Neural-network predictions for materials that may not exist (not simulated directly).

| Crystal | Space group | System | Method | Effective mass of electrons [m_e] |
|---|---|---|---|---|
| Zn4Be6Ge3Zr7N20 | #6 | carriers: electrons | ML-HSE06 with spin-orbit coupling where it matters | 0.76 |